Machine-learning estimates for known or invented materials

## Ag7Nb(SO4)6 [R-3]
ML-DFT-r2SCAN results
hole mass: 10.9 m_e

## triclinic MoO12Ta2TiTl2 [P-1]
ML-DFT-HSE06 results
predicted band gap: 2.03 eV

## orthorhombic CdGa2GeN4 [Pmn21]
ML-DFT-HSE06 results
predicted band gap: 2.51 eV

## orthorhombic BeCa3GeNi2 [Immm], (111) slab
ML-DFT-r2SCAN results
surface energy: 0.86 J/m2

## tetragonal Au3Cs2Rb [I41md]
ML-HSE06+D3 results
predicted band gap: 1.45 eV

## Hf4Sn3AsTe4 [P21/m]
ML-DFT-r2SCAN results
bulk modulus: 78 GPa

## Cs2PtH2 [I4/mmm]
ML-r2SCAN+rVV10 results
predicted band gap: 1.78 eV

## monolayer ZrSe3 on Nb(100)
ML-r2SCAN+rVV10 results
unrelaxed work of separation: 5.16 J/m²

## tetragonal Br8K2Mg3 [P-4]
ML-r2SCAN+rVV10 results
predicted band gap: 4.72 eV

## Rb2MgSn [Cmcm]
ML-DFT-r2SCAN results
electronic permittivity: 9.9

## orthorhombic Al2O5Ti [Amm2], temperature: 300
ML-DFT-r2SCAN results
mean lattice thermal conductivity with one isotope of each element at 300 K by the Boltzmann equation in r2SCAN: 13.7 W/(m K)

## monoclinic Cs3FeO8P2 [P21], Mg-for-Fe substitution (Mg_Fe)
ML-r2SCAN with HSE06 band edges results
remark: further charges may be stable
transition level above valence band (0/-1): 1.77 eV

## MgInO(PO4) [Pnma]
ML-DFT-HSE06 results
predicted band gap: 4.90 eV

## tetragonal Cu2Ga2O [P4/nmm], (102) slab
ML-DFT-r2SCAN results
work function: 4.47 eV

## Hf2Si on GaP(001)
ML-DFT-r2SCAN results
interface energy: 0.45 J/m²

## PdSn on an AlGaN2 (0001) substrate
ML-DFT-r2SCAN results
interface energy: 1.70 J/m²

## CoAl (110)/MgO (110) interface
ML-r2SCAN+rVV10 with HSE06 band edges results
electron barrier: 2.89 eV

## Ca2Zr3O8 [R-3m]
ML-r2SCAN+rVV10 results
predicted band gap: 4.21 eV

## WRh3 on a diamond (110) substrate
ML-r2SCAN with HSE06 band edges results
remark: this method failed a lab check
electron barrier: 4.31 eV

## monoclinic B3Co5Cr5Sc3 [P21]
ML-DFT-r2SCAN results
plasma frequency: 1.25 eV

## trigonal Sc2Zn3Zr [P-3m1]
ML-DFT-r2SCAN results
plasma frequency: 2.83 eV

## monoclinic Ir16S48Sr7Zn [Cm]
ML-DFT-r2SCAN results
bulk modulus: 63 GPa

## junction between LaAl0.5Lu0.5O3 and PbSn0.5Ti0.5O3, (001) orientation, at the in-plane lattice constant of Ba0.5Pb0.5Zr0.5Ge0.5O3
an ML model of a dielectric-dependent hybrid+SOC results
remark: this method failed a lab check
hole barrier from the first layer into the second: -0.56 eV

## tetragonal O2TeY2 [I4/mmm], F-for-O substitution (F_O)
ML-r2SCAN with HSE06 band edges results
remark: further charges may be stable
transition level above valence band (+1/0): 1.56 eV